Surrogate-model predictions

Task: estimate the estimated r²SCAN+rVV10 result for C2/m Ni3Sn4(001) on R-3m Pt3Te4(0001).
Answer: work of separation 1 J/m²